Properties predicted by machine learning (not calculations):

Formula  Space group  System  Theory  Remark  Result
Pd (110)–monolayer WSi2N4 interface  -  -  ML-r2SCAN+rVV10 with HSE06 band edges  this method failed a lab check  φBn 1.00 eV
MgCd3S4  I-42m  Cd and Mg on each other's sites, charge: 0  ML-r2SCAN+rVV10  -  formation energy of a pair of neighbouring anti-site defects 0.00 eV
amorphous La62Si16W16Zr6 oxide  -  -  ML-r2SCAN+rVV10  a learned potential made the glass  density ρ 5.93 g/cm³
cubic VZrRh2  Fm-3m  -  ML-r2SCAN  -  elastic shear modulus 33.8 GPa
Ca3Fe2Si3O12  Ia-3d  P on Si's site, in the growth that favours it most  ML-r2SCAN with HSE06 band edges  further charges may be stable  formation energy with the Fermi level at midgap -0.57 eV
Cu3Ag2In8  Cmmm  -  ML-r2SCAN  -  elastic shear modulus 25.4 GPa
hexagonal Pt6CuAs2  P-62m  V_Cu⁰ center, Cu-rich  ML-r2SCAN  -  ΔEf 0.32 eV
cubic ordered BaHf0.875Ti0.125O3  Pm-3m  -  ML-r2SCAN  -  high-frequency dielectric constant 4.54
amorphous Lu0.8Ge0.2O1.6 on Si  -  -  ML-r2SCAN with hybrid band edges  a learned potential made the glass; this method failed a lab check  band offset CBM(Lu0.8Ge0.2O1.6) − CBM(Si) 1.50 eV
monoclinic Eu8Sc23VO48  P2  -  ML-HSE06  -  estimated band gap Eg 1.60 eV
rhombohedral ordered In0.5Ga0.5P  R3m  Si_Ga center  ML-r2SCAN with HSE06 band edges  further charges may be stable  (-1/0) thermodynamic transition level above the valence band edge 1.70 eV
orthorhombic Ti3S2O12  Pbcn  -  ML-r2SCANh  -  estimated band gap Eg 3.77 eV
Co2NiZnC  P4/mmm  (001) surface  ML-r2SCAN  -  E_surf 2.00 J m⁻²
FeSb2Se4  I-42m  -  ML-HSE06  -  high-frequency dielectric constant 10.5
KGaBr4  Pnma  -  ML-r2SCAN+rVV10  -  hole eff. mass 3.15 m_0
orthorhombic CaHfO3  Pnma  (140) slab  ML-r2SCAN+rVV10  -  E_surf 1.69 J m⁻²
triclinic La4Co3SO12  P-1  -  ML-HSE06  -  estimated band gap Eg 2.48 eV
tetragonal Sc2TiAlO  P4/mmm  -  ML-HSE06  -  estimated band gap Eg 0.00 eV
TiAlCu3Ru3O12  P3  (01-12) surface  ML-RPBE  -  Ead of C using RPBE 2.88 eV
rock-salt PaN (110) on an orthorhombic W2C (010) substrate  -  -  ML-r2SCAN+rVV10  this method failed a lab check  work of separation per unit area 4.24 J m⁻²
crystalline Ru3Ti–a-HfSiO4 interface  -  -  ML-r2SCAN  a learned potential made the glass  unrelaxed W_sep 2.00 J m⁻²
junction between Ga0.375Al0.625Sb and CdS grown on GaSb(001)  -  -  ML-HSE06 with spin–orbit coupling  this method failed a lab check  band offset VBM(Al0.625Ga0.375Sb) − VBM(CdS) 1.62 eV
amorphous Ge4Si14As32Te28Se22 (at.%)  -  -  ML-r2SCAN+D3  a learned potential made the glass  ΔE_form -0.03 eV atom⁻¹
cubic Ti3Ge  Pm-3n  (100) slab  ML-r2SCAN  -  vacuum work function 3.65 eV